Surrogate-model predictions

Calculations on spinel Co3O4(110)/monoclinic NdS2(010) with ML-r2SCAN+rVV10 yield a work of separation of 1.7 J/m².
With ML-r2SCAN+rVV10, we obtain for cubic La(111)/orthorhombic InVO4(010) (remark: this method failed a lab check: work of separation) a work of separation of 3.7 J/m².
Calculations on bcc Ta(110)/hexagonal Ti(10-10) with ML-r2SCAN+rVV10 yield a work of separation of 4.5 J/m².
Calculations on Pnma PdGe(101) on Pnma MoGe2(100) with ML-r2SCAN+rVV10 yield a work of separation of 3.2 J/m².
With ML-r2SCAN+rVV10, we obtain for Fm-3m Au(111) on Pm-3m YPt3(100) a work of separation of 2.9 J/m².
With ML-r2SCAN+rVV10, we obtain for cubic InSb(100)/cubic CsH(110) a work of separation of 0.7 J/m².
With ML-r2SCAN+rVV10, we obtain for cubic TiN(100)/tetragonal AgAlS2(101) (remark: this method failed a lab check: work of separation) a work of separation of 1.1 J/m².
With ML-r2SCAN+rVV10, we obtain for chalcopyrite AgAlTe2(110)/monoclinic As2Se3(010) a work of separation of 0.3 J/m².
With ML-r2SCAN+rVV10, we obtain for tetragonal TiAl(110)/rhombohedral RbYS2(11-20) (remark: this method failed a lab check: work of separation) a work of separation of 0.9 J/m².
With ML-r2SCAN+rVV10, we obtain for cubic GaN(110)/cubic ZnAl2O4(110) a work of separation of 1.9 J/m².
With ML-r2SCAN+rVV10, we obtain for RuAl(110) bonded to C49-structured TiSi2(010) (remark: this method has passed no lab check, and failed one on pairs that react) a work of separation of 4.1 J/m².
With ML-r2SCAN+rVV10, we obtain for cubic ScPd3(110)/cubic CoAl2O4(110) (remark: this method failed a lab check: work of separation) a work of separation of 2.4 J/m².
With ML-r2SCAN+rVV10, we obtain for hexagonal Ti3Se4(10-10)/hexagonal Co(10-10) a work of separation of 2 J/m².
With ML-r2SCAN+rVV10, we obtain for Heusler Co2FeGa(100)/orthorhombic Pd3Te2(010) a work of separation of 3.1 J/m².
With ML-r2SCAN+rVV10, we obtain for cubic Nb3Sn(110)/cubic ScPt(110) a work of separation of 3.4 J/m².
Calculations on L12 HfIr3(100)/hexagonal CuAlO2(10-10) with ML-r2SCAN+rVV10 (remark: this method failed a lab check: work of separation) yield a work of separation of 2.5 J/m².
Calculations on tetragonal Cu2HgSiTe4(001)/SiC(100) [F-43m] with ML-r2SCAN+rVV10 yield a work of separation of 2.4 J/m².
With ML-r2SCAN+rVV10, we obtain for α-Ti3SiC2(0001)/cubic HfRu(110) a work of separation of 4.6 J/m².
With ML-r2SCAN+rVV10, we obtain for Pm-3n Cr3Si(110) on P42/mnm GeO2(110) (remark: this method failed a lab check: work of separation) a work of separation of 3 J/m².
Calculations on β-Ta2N(10-10)/cubic CoGa(110) with ML-r2SCAN+rVV10 yield a work of separation of 3.4 J/m².
With ML-r2SCAN+rVV10, we obtain for orthorhombic BaZnOS(011)/rhombohedral KErS2(0001) a work of separation of 0.8 J/m².
Calculations on cubic Cu3NbS4(110)/half-Heusler TmNiSb(110) with ML-r2SCAN+rVV10 yield a work of separation of 1.4 J/m².
Calculations on hexagonal MoC(10-10)/tetragonal BaTiO3(110) with ML-r2SCAN+rVV10 (remark: this method failed a lab check: work of separation) yield a work of separation of 1.8 J/m².
Calculations on tetragonal Nb5Ge3(110)/orthorhombic MgSiN2(010) with ML-r2SCAN+rVV10 (remark: this method failed a lab check: work of separation) yield a work of separation of 2.5 J/m².
With ML-r2SCAN+rVV10, we obtain for tetragonal BaHfN2(001)/rock-salt MgO(100) a work of separation of 0.8 J/m².
With ML-r2SCAN+rVV10, we obtain for rock-salt InTe(110)/chalcopyrite AgAlTe2(101) (remark: this method failed a lab check: work of separation) a work of separation of 0.5 J/m².
Calculations on cubic SrTl(111)/cubic Co2MnSi(111) with ML-r2SCAN+rVV10 yield a work of separation of 2.5 J/m².
With ML-r2SCAN+rVV10, we obtain for Fm-3m YP(100) on Fm-3m BaTe(100) (remark: this method failed a lab check: work of separation) a work of separation of 0.5 J/m².
With ML-r2SCAN+rVV10, we obtain for cubic SrMg(100)/hexagonal Tc(0001) a work of separation of 2.4 J/m².
With ML-r2SCAN+rVV10, we obtain for cubic SrN2O6(111)/rhombohedral Sb2Te2Se(0001) a work of separation of 0.2 J/m².
Calculations on P-3m1 SiTe2(01-11) on Cmcm ScSi(010) with ML-r2SCAN+rVV10 yield a work of separation of 1.8 J/m².
Calculations on Fm-3m Co(111) on F-43m AlSb(110) with ML-r2SCAN+rVV10 (remark: this method failed a lab check: work of separation) yield a work of separation of 2 J/m².